# Approximate values from a learned model

We ran ML-HSE06 with spin–orbit coupling on In0.25Al0.25Ga0.5P/Al0.4375Ga0.5625As0.625P0.375 on In0.125Ga0.875P(001) (remark: this method failed a lab check) and found that its CBM of Al0.4375Ga0.5625As0.625P0.375 relative to In0.25Al0.25Ga0.5P is -0.02 eV.

When the Ge0.28125Si0.71875/Si0.625Ge0.25Sn0.125 heterojunction, coherently strained to (001)-oriented GaAs is calculated with ML-HSE06 with spin–orbit coupling (remark: this method failed a lab check), the CBM of Si0.625Ge0.25Sn0.125 relative to Si0.71875Ge0.28125 is 0.25 eV.

We ran ML-HSE06 with spin–orbit coupling on the Ga0.875In0.125As/CdSe0.4375S0.5625 heterojunction, coherently strained to (001)-oriented GaAs (remark: this method failed a lab check) and found that its CBM of CdS0.5625Se0.4375 relative to In0.125Ga0.875As is -0.44 eV.

We ran ML-HSE06 with spin–orbit coupling on the Ga0.4375In0.5625As/Al0.125In0.875P heterojunction, coherently strained to (001)-oriented In0.5625Al0.4375As (remark: this method failed a lab check) and found that its CBM of In0.875Al0.125P relative to In0.5625Ga0.4375As is 0.51 eV.

We ran ML-HSE06 with spin–orbit coupling on the Ga0.875Al0.125As/ZnSe heterojunction, coherently strained to (110)-oriented ZnSe (remark: this method failed a lab check) and found that its CBM of ZnSe relative to Al0.125Ga0.875As is -0.03 eV.

When the Ge0.4375Si0.5625/Sn0.03125Ge0.96875 heterojunction, coherently strained to (001)-oriented Si0.5Ge0.5 is calculated with ML-HSE06 with spin–orbit coupling (remark: this method failed a lab check), the CBM of Ge0.96875Sn0.03125 relative to Si0.5625Ge0.4375 is 0.26 eV.

We ran ML-HSE06 with spin–orbit coupling on the In0.25Ga0.75As0.75Sb0.25/In0.5Ga0.5As0.3125Sb0.6875 heterojunction, coherently strained to (001)-oriented InP (remark: this method failed a lab check) and found that its CBM of In0.5Ga0.5As0.3125Sb0.6875 relative to In0.25Ga0.75As0.75Sb0.25 is 0.24 eV.

We ran ML-HSE06 with spin–orbit coupling on the Ge/Ge0.4375Si0.5625 heterojunction, coherently strained to (001)-oriented Si0.65625Ge0.34375 (remark: this method failed a lab check) and found that its CBM of Si0.5625Ge0.4375 relative to Ge is -0.25 eV.